# Neural-network predictions for possibly hypothetical materials (not first-principles results)

We ran ML-r²SCAN+rVV10 on R-3m B6As(01-12) on P4/mmm MnPt(110) (remark: this method failed a lab check) and found that its interfacial work of separation is 3.38 J m⁻². When Cu31PdO32 [P1] is calculated with ML-r2SCAN meta-GGA, the predicted band gap E$_g$ is 0.37 eV. When CdSe (cadmium(II) selenide) [P6$_3$mc] is calculated with ML-r2SCAN meta-GGA, the average lattice thermal conductivity κ$_L$ at 300 K without isotope scattering (Boltzmann transport equation, r2SCAN) is 5.9 W/mK. We ran ML-r2SCAN meta-GGA on melt-quenched amorphous W$_{0.44}$Ti$_{0.4}$Si$_{0.16}$ (remark: a learned potential made the glass; the modulus is about 15% above a fully relaxed glass's) and found that its Young's modulus E is 166 GPa.